La3Zn4Sn4 (Immm, #71) | ML-r2SCAN | plasma energy ħω_p 2.90 eV